Surrogate-model predictions

crystal, functional, remark, result
Fm-3m CdF2(110) on Fd-3m MgSc2S4(110), estimated r2SCAN+rVV10, -, separation work 1.07 J/m^2
Zr-terminated orthorhombic perovskite-structured SrZrO₃(010)/Cr(110) interface, estimated r2SCAN+rVV10, this method failed a lab check: a work of adhesion's change between two substrates, ideal work of separation (W_sep) 1.74 J/m^2
LiGa(111) on a NbC(100) substrate, estimated r2SCAN+rVV10, -, separation work 1.31 J/m^2
Ir₃Si₄(100) on a LuMg(100) substrate, estimated r2SCAN+rVV10, -, separation work 4.2 J/m^2
SiTe₂(101̄0) on a V₃Ge(111) substrate, estimated r2SCAN+rVV10, -, separation work 3.09 J/m^2
P4/nmm ZrS(001) on Fm-3m Co(110), estimated r2SCAN+rVV10, -, separation work 2.28 J/m^2
Pm-3m BaZrO3(100) on I4/mmm Ba2PbO4(001), estimated r2SCAN+rVV10, -, separation work 2.67 J/m^2
CaCrO₄(100) on a SbI₃(0001) substrate, estimated r2SCAN+rVV10, -, separation work 0.25 J/m^2
MgB₂(0001) on a rhombohedral Al₂O₃(0001) substrate, estimated r2SCAN+rVV10, this method failed a lab check: work of separation, separation work 0.98 J/m^2
PtGe₂(110) on an Al(110) substrate, estimated r2SCAN+rVV10, -, separation work 1.92 J/m^2
Mg(101̄0) on a Fe₄N(100) substrate, estimated r2SCAN+rVV10, -, separation work 2.35 J/m^2
TiO₂(100) (P4₂/mnm) on a CuInTe₂(110) substrate, estimated r2SCAN+rVV10, -, separation work 0.49 J/m^2
CoAl₂O₄(111) on a K₃As(0001) substrate, estimated r2SCAN+rVV10, -, separation work 1.59 J/m^2
R-3m RbPrSe2(10-14) on Pnma SrSnO3(010), estimated r2SCAN+rVV10, -, separation work 1.15 J/m^2
V₆Si₅(010) on a Li₂PdO₂(001) substrate, estimated r2SCAN+rVV10, this method failed a lab check: work of separation, separation work 1.68 J/m^2
Ba₃MgNb₂O₉(0001) on a CsCuO(110) substrate, estimated r2SCAN+rVV10, -, separation work 1.03 J/m^2
MnPt(101) on a NiO(100) substrate, estimated r2SCAN+rVV10, this method failed a lab check: work of separation, separation work 1.62 J/m^2
P-3m1 TiSe2(0001) on P21/c Ba2TiO4(010), estimated r2SCAN+rVV10, this method failed a lab check: work of separation, separation work 0.45 J/m^2
γ-LiAlO2-structured LiAlO₂(100)/Be(0001) interface, estimated r2SCAN+rVV10, this method failed a lab check: a work of adhesion's change between two substrates, ideal work of separation (W_sep) 0.45 J/m^2
C40-structured TaSi₂(0001)/Y(0001) interface, estimated r2SCAN+rVV10, "this method has passed no lab check, and failed one on pairs that react", ideal work of separation (W_sep) 3.36 J/m^2
C2/m Pt3Si(10-1) on Fm-3m ErAs(100), estimated r2SCAN+rVV10, -, separation work 2.08 J/m^2
Ti₃InN(100) on a TlI(001) substrate, estimated r2SCAN+rVV10, this method failed a lab check: work of separation, separation work 1.01 J/m^2
TiB₂(101̄1) on a GaO₂H(100) substrate, estimated r2SCAN+rVV10, this method failed a lab check: work of separation, separation work 1.07 J/m^2
YbPd(111) on a Ta₃B₂(100) substrate, estimated r2SCAN+rVV10, -, separation work 3.42 J/m^2
NbSb₂(101̄) on a LaSF(001) substrate, estimated r2SCAN+rVV10, this method failed a lab check: work of separation, separation work 0.35 J/m^2
CeO₂(111) on a Bi₂Ti₄O₁₁(201) substrate, estimated r2SCAN+rVV10, -, separation work 1.06 J/m^2
CuSe₂(101) on a NbIr(110) substrate, estimated r2SCAN+rVV10, -, separation work 3.66 J/m^2
Zr₂InN(0001) on a LaTe(100) substrate, estimated r2SCAN+rVV10, -, separation work 1.68 J/m^2
NbAu₂(101̄0) on a NbTe₄(111) substrate, estimated r2SCAN+rVV10, -, separation work 2.88 J/m^2
CdP₂(100) on an Ag₂ZnSnS₄(103) substrate, estimated r2SCAN+rVV10, -, separation work 0.78 J/m^2
Zr(101̄0) on a HoAs(100) substrate, estimated r2SCAN+rVV10, -, separation work 2.23 J/m^2
P63/mmc Ti2InN(0001) on Pm-3m TlCl(110), estimated r2SCAN+rVV10, this method failed a lab check: work of separation, separation work 1.73 J/m^2